# Values estimated by a neural network for possibly hypothetical materials

We ran ML-r²SCAN+rVV10 on a NaBa2(0001) slab (P6_3/mmc, #194) and found that its surface energy is 0.33 J/m2.

We ran ML-r²SCAN+rVV10 on a Sn7In2Te10(100) slab (P4/mmm, #123) and found that its surface energy is 0.33 J/m2.

When an AlCo4Mn3(013) slab (Fmmm, #69) is calculated with ML-r²SCAN, the surface energy is 2.33 J/m2.

We ran ML-r²SCAN on the (0001) surface of Mo2Co3Ga (P63/mmc) and found that its surface energy is 2.37 J/m2.

We ran ML-r²SCAN+rVV10 on a Zr2PaLi3S6(20-1) slab (C2/m, #12) and found that its surface energy is 0.68 J/m2.

We ran ML-r²SCAN on the (101) surface of Zr5Nb2H15Ru3 (P4/mnc) and found that its surface energy is 1.29 J/m2.

We ran ML-r²SCAN on a Sn2HfO6(310) slab (Pnnm, #58) and found that its surface energy is 1.48 J/m2.

When the (110) surface of KSn2I4Br (P21/c) is calculated with ML-r²SCAN, the surface energy is 0.08 J/m2.

When a CdAg2SiS4(001) slab (Pmc2_1, #26) is calculated with ML-r²SCAN, the surface energy is 0.28 J/m2.

When a Ru4Fe4Si(101) slab (I4/mmm, #139) is calculated with ML-r²SCAN, the surface energy is 2.41 J/m2.

When a V3Ge2Si4(010) slab (C222, #21) is calculated with ML-r²SCAN, the surface energy is 1.80 J/m2.

We ran ML-PBEsol on a SnRu2Sc3K(001) slab (I4/mmm, #139) and found that its surface energy is 0.10 J/m2.